Machine-learning estimates, not calculations

estimated r2SCAN+rVV10 gives the tetragonal PaAs2(001)/orthorhombic Ir2Si(010) interface a work of separation of 2.4 J m⁻².
estimated r2SCAN+rVV10 gives the tetragonal Nb4N5(100)/cubic CdS(111)A interface (remark: this method failed a lab check: work of separation) a work of separation of 1.52 J m⁻².
estimated r2SCAN+rVV10 predicts that I4/mmm Mn2Au(110) on R-3m PdCoO2(01-15) has a work of separation of 2.89 J m⁻².
estimated r2SCAN+rVV10 gives Ru(0001) on AlPO4(10−12) (berlinite structure) (remark: this method failed a lab check: a work of adhesion's change between two substrates) a work of separation of 1.05 J m⁻².
estimated r2SCAN+rVV10 gives P42/mnm Ti2N(110) on Pm-3m NbO(100) a work of separation of 4.43 J m⁻².
estimated r2SCAN+rVV10 predicts that P42/mnm Ti2N(110) on Fm-3m TiC(100) has a work of separation of 3.67 J m⁻².
estimated r2SCAN+rVV10 gives the cubic YbHg(111)/cubic Li3Sb(110) interface (remark: this method failed a lab check: work of separation) a work of separation of 1.23 J m⁻².
estimated r2SCAN+rVV10 predicts that the cubic Na(110)/trigonal CaSb2O6(10-11) interface (remark: this method failed a lab check: work of separation) has a work of separation of 2.09 J m⁻².
estimated r2SCAN+rVV10 gives the orthorhombic Ru2Si(001)/cubic Rh(110) interface a work of separation of 4.52 J m⁻².
estimated r2SCAN+rVV10 gives the SiO2(100) (P4_12_12)/cubic CdO(100) interface a work of separation of 2.09 J m⁻².
estimated r2SCAN+rVV10 gives the cubic LuRh2(100)/cubic LiTl(100) interface a work of separation of 2.45 J m⁻².
estimated r2SCAN+rVV10 gives the tetragonal CoPt(001)/cubic SrTiO3(100) interface (remark: this method failed a lab check: work of separation) a work of separation of 2.97 J m⁻².
estimated r2SCAN+rVV10 predicts that the hexagonal Cd(0001)/trigonal BaZnO2(10-10) interface (remark: this method failed a lab check: work of separation) has a work of separation of 0.79 J m⁻².
estimated r2SCAN+rVV10 gives Fd-3m TiW(111) [bcc (111)] on P4/nmm CaHCl(001) (remark: this method failed a lab check: work of separation) a work of separation of 0.64 J m⁻².
estimated r2SCAN+rVV10 predicts that the cubic MgAu(100)/rhombohedral Ga2O3(01-12) interface (remark: this method failed a lab check: work of separation) has a work of separation of 2.06 J m⁻².
estimated r2SCAN+rVV10 predicts that the rhombohedral Al4C3(0001)/orthorhombic SrZnO2(100) interface has a work of separation of 1.11 J m⁻².
estimated r2SCAN+rVV10 gives the orthorhombic PdGe(011)/hexagonal Hf(0001) interface a work of separation of 3.38 J m⁻².
estimated r2SCAN+rVV10 predicts that the cubic NdCd(110)/cubic GaP(110) interface (remark: this method failed a lab check: work of separation) has a work of separation of 2.04 J m⁻².
estimated r2SCAN+rVV10 gives the tetragonal Pt2Si(100)/orthorhombic Rh2S3(100) interface (remark: this method failed a lab check: work of separation) a work of separation of 1.66 J m⁻².
estimated r2SCAN+rVV10 predicts that R32 Ni3Se2(01-12) on Cc BiScO3(010) (remark: this method failed a lab check: work of separation) has a work of separation of 0.74 J m⁻².
estimated r2SCAN+rVV10 gives the tetragonal CuAlS2(110)/monoclinic ZrSe3(001) interface a work of separation of 0.4 J m⁻².
estimated r2SCAN+rVV10 gives the TaN(11-20) (P-62m)/hexagonal WN(10-10) interface a work of separation of 2.17 J m⁻².
estimated r2SCAN+rVV10 predicts that the cubic Ni3Si(110)/tetragonal InGaP2(112) [zincblende (110)] interface (remark: this method failed a lab check: work of separation) has a work of separation of 2.94 J m⁻².
estimated r2SCAN+rVV10 gives the hexagonal Os(10-10)/cubic ThTe(110) interface a work of separation of 3.43 J m⁻².